Estimates from a network trained on simulations for materials that may not exist:

We ran ML-r2SCAN, quasi-harmonic to first order on Li$_6$O$_4$Zn (No. 15) and found that its α$_V$/3 at 300 K (r2SCAN) is 18.1 ×10⁻⁶ K⁻¹.

When NbTe$_{12}$Ti$_2$Zr$_2$ (No. 139) is calculated with ML-r2SCAN+rVV10, quasi-harmonic to first order, the α$_V$/3 at 300 K (r2SCAN) is 12.6 ×10⁻⁶ K⁻¹.

We ran ML-r2SCAN, quasi-harmonic to first order on Ca$_4$La$_8$Pt$_6$Rh$_3$ (No. 12) and found that its α$_V$/3 at 300 K (r2SCAN) is 11.0 ×10⁻⁶ K⁻¹.

We ran ML-r2SCAN, quasi-harmonic to first order on O$_4$PdTi (No. 164) and found that its α$_V$/3 at 300 K (r2SCAN) is 8.1 ×10⁻⁶ K⁻¹.

We ran ML-r2SCAN, quasi-harmonic to first order on ordered Sn$_{0.5}$Ge$_{0.25}$Si$_{0.25}$P (No. 82) and found that its α$_V$/3 at 300 K (r2SCAN) is 5.7 ×10⁻⁶ K⁻¹.

When Ag$_8$Pt$_4$Th (No. 71) is calculated with ML-DFT-r2SCAN, the direction-averaged coefficient of linear thermal expansion (CLTE) at 300 K is 14.1 ×10⁻⁶ K⁻¹.

When Tm2Ru3Ge5 (Ibam) is calculated with ML-r2SCAN, quasi-harmonic to first order, the α$_V$/3 at 300 K (r2SCAN) is 9.0 ×10⁻⁶ K⁻¹.

We ran ML-DFT-r2SCAN on Hf$_3$La$_4$O$_{12}$ (No. 148) and found that its direction-averaged coefficient of linear thermal expansion (CLTE) at 300 K is 8.8 ×10⁻⁶ K⁻¹.

We ran ML-r2SCAN, quasi-harmonic to first order on CuHfNaSSe$_2$ (No. 63) and found that its α$_V$/3 at 300 K (r2SCAN) is 21.9 ×10⁻⁶ K⁻¹.

We ran ML-r2SCAN+rVV10, quasi-harmonic to first order on S$_3$SbSc (No. 11) and found that its α$_V$/3 at 300 K (r2SCAN) is 11.2 ×10⁻⁶ K⁻¹.

When B$_4$Ir$_4$Sc (No. 137) is calculated with ML-r2SCAN, quasi-harmonic to first order, the α$_V$/3 at 300 K (r2SCAN) is 7.3 ×10⁻⁶ K⁻¹.

When Ge$_2$S$_4$SnSr (No. 121) is calculated with ML-DFT-r2SCAN, the direction-averaged coefficient of linear thermal expansion (CLTE) at 300 K is 19.2 ×10⁻⁶ K⁻¹.